Estimates, from a fitted model

Columns: ML-estimated band gap energy [eV]; ML-estimated shear modulus G [GPa]; ML-estimated total thermal conductivity [W m⁻¹ K⁻¹]
Li2Te2O3F4 | 4.75 19.1 1.14
GdH2S0.02NO4.98 | 4.88 22.2 1.52
Dy2CuI8 | 2.57 7.8 0.474
Hf0.83Sn0.1Ge0.9Te4 (Cmc21, #36) | 0.52 18.0 0.84
Rb3Sc7O12 | 5.15 58 3.46
Zn4.7GaSn0.3O7 | 3.08 49.7 11.1
Li3Yb2B3O9 | 4.02 53 4.66
In0.66Ga0.34As0.6P0.4 | 1.13 35.4 6.3
Sr3AlS4Cl | 4.18 26.4 1.16
In0.71Ga0.29As | 0.57 32.3 8.5
Ba4Si4Bi2S9F12 | 3.00 22.2 0.91
Pb0.9Mg0.1S | 0.99 26.0 0.88
Cs2ReH9 | 5.07 6.1 1.44
GaSiAgS4 | 3.44 21.4 0.86
RbTaPS6 | 2.24 10.2 1.12
PtSe (P42/mmc, #131) | 0.73 27.5 10.7
MoTe1.8Se0.2 | 0.91 30.2 10.3
Rb2SnS3 | 2.89 8.0 0.92
Rb2InAgCl6 | 3.41 10.8 0.69
BaHg2AlN3 | 1.46 35.4 1.87
MgBaSiSe4 | 3.28 17.2 0.93
DyV1.85P0.15BiO8 | 2.69 42.5 2.05
KHgSbSe3 | 1.70 10.4 0.460
CuAlGeS4 | 2.60 29.5 2.18